Predictions of a model fitted to DFT for materials that may not exist (not simulated directly)

We ran ML-r2SCAN with HSE06 band edges on substitutional W on the Nb site in Nb2Pd3Se8 [Pbam, #55] (remark: further charges may be stable) and found that its E(-/0) - E_VBM is 1.2 eV.
We ran ML-HSE06 on substitutional N on the S site in GaS [P-6m2, #187] (remark: further charges may be stable) and found that its E(-/0) - E_VBM is 0.5 eV.
When substitutional As on the O site in layered LiNbO2 is calculated with ML-HSE06 (remark: further charges may be stable), the E(-/0) - E_VBM is 0.6 eV.
When Ge on P's site in ZnGeP2 [I-42d] is calculated with ML-HSE06 (remark: further charges may be stable), the E(-/0) - E_VBM is 0.6 eV.
When substitutional N on the Te site in Zn5In2Te8 [P2, #3] is calculated with ML-r2SCAN with HSE06 band edges (remark: further charges may be stable), the E(-/0) - E_VBM is 0.1 eV.
We ran ML-DD-RSH-CAM on a vacant Tl site in LiTlZnSe2 [C2/m, #12] (remark: further charges may be stable) and found that its E(-/0) - E_VBM is 0.1 eV.
When substitutional F on the Se site in Ge2TeSe [R3m, #160] is calculated with ML-HSE06 (remark: further charges may be stable), the E(-/0) - E_VBM is 0.1 eV.
We ran ML-DD-RSH-CAM on substitutional La on the Zr site in wadeite (K2ZrSi3O9) (remark: further charges may be stable) and found that its E(-/0) - E_VBM is 3.1 eV.
When N on O's site in Sr3SiO [Pnma] is calculated with ML-r2SCAN+rVV10 with HSE06 band edges (remark: further charges may be stable), the E(-/0) - E_VBM is 0.0 eV.
We ran ML-r2SCAN+rVV10 with HSE06 band edges on Se on the Sr site in Sr2Y2Se5 [Pbam, #55] (remark: further charges may be stable) and found that its E(-/0) - E_VBM is 1.3 eV.
When a vacant O site in SnMoO5 [P21, #4] is calculated with ML-r2SCAN with HSE06 band edges (remark: further charges may be stable), the E(-/0) - E_VBM is 3.0 eV.
We ran ML-DD-RSH-CAM on substitutional Ir on the vanadium site in TaVCo2Sn2 [Pm, #6] (remark: further charges may be stable) and found that its E(-/0) - E_VBM is 0.9 eV.
When substitutional Cl on the O site in scheelite-type CaSeO4 is calculated with ML-r2SCAN with HSE06 band edges (remark: further charges may be stable), the E(-/0) - E_VBM is 3.2 eV.
When substitutional As on the Se site in MoSe2 [P63/mmc, #194] is calculated with ML-r2SCAN+rVV10 with HSE06 band edges (remark: further charges may be stable), the E(-/0) - E_VBM is 0.1 eV.
We ran ML-r2SCAN+rVV10 with HSE06 band edges on substitutional As on the Se site in ScSiSe3 [R-3, #148] (remark: further charges may be stable) and found that its E(-/0) - E_VBM is 1.0 eV.
We ran ML-r2SCAN with HSE06 band edges on substitutional N on the S site in Cu2HgGeS4 [Pmn21, #31] (remark: further charges may be stable) and found that its E(-/0) - E_VBM is 0.3 eV.